RhZr4N3 in P6_3/mmc / ML-DFT (r2SCAN) / ΔH_f -1.6 eV/atom